Machine-learning estimates, not calculations

Formula & Symmetry & System & Method & Result \\
\hline
SiC (silicon carbide) & No. 186 & Mo interstitial migration, 4H, 4+ charge state & estimated DFT-r2SCAN & migration barrier 2.34 eV \\
corundum (aluminum oxide) & - & C-Cu pair (C(Al)–Cu(i)) & surrogate DFT-HSE06 & binding energy (positive if they attract) (C_Al(+1) + Cu_i(+3) → C_Al–Cu_i(+4)) 0.3 eV \\